| Compound | Symmetry | Method | ρ × λ (best axis) [×10⁻¹⁶ Ω m²] |
|---|---|---|---|
| Co4Ni2Mo3Rh10Au5 | Pbam, No. 55 | ML-r²SCAN | 11.3 |
| Y6ZrP2Te3 | C2/m, No. 12 | ML-r²SCAN+rVV10 | 26.0 |
| ordered ZnIn0.5Ga2.5 | Immm, No. 71 | ML-r²SCAN | 9.2 |
| CaBi5In4 | P4/mmm, No. 123 | ML-r²SCAN | 12.9 |
| Al2Co15Cu3Ag6Mo | I4/mmm, No. 139 | ML-r²SCAN | 11.0 |
| Sr2PtW3 | Pmm2 | ML-r²SCAN | 13.7 |
| SrAl5Bi3Pd11Au6 | P4/mbm | ML-r²SCAN | 16.1 |
| Y3Cu | Pnma, No. 62 | ML-r²SCAN | 36.6 |
| Sc2ZrCo | Cmcm, No. 63 | ML-r²SCAN | 13.1 |
| Ti3MnC4 | Cmmm, No. 65 | ML-r²SCAN | 15.8 |
| TiHf2NbC4 | P2/m, No. 10 | ML-r²SCAN | 13.6 |
| Y2Sc3Ni3Sn6Rh6 | P-3m1 | ML-r²SCAN | 15.3 |